Sc8In6Co3Tc8 (P4/mmm) was studied in ML-r²SCAN, where its plasma frequency equals 2.65 eV.
monoclinic Rh3In2Sn2 (C2/m, no. 12) was studied in ML-r²SCAN, where its plasma frequency equals 4.49 eV.
Within ML-r2SCAN+rVV10, tetragonal CuAlN2 (I-42d, no. 122) is found to have a plasma frequency of 3.02 eV.
orthorhombic Ti3Y2Au7 (Fmmm, no. 69) was studied in ML-r²SCAN, where its plasma frequency equals 2.74 eV.
Within ML-r²SCAN, tetragonal Y2Pt3CuAl4 (P-4m2, no. 115) is found to have a plasma frequency of 4.80 eV.
orthorhombic Sc4PdGe3 (Pmm2, no. 25) was studied in ML-r²SCAN, where its plasma frequency equals 2.96 eV.
tetragonal Ba2Zn3P4Sn (P-4m2, no. 115) was studied in ML-r²SCAN, where its plasma frequency equals 3.71 eV.
orthorhombic Pt2NbGe (Amm2, no. 38) was studied in ML-r²SCAN, where its plasma frequency equals 3.40 eV.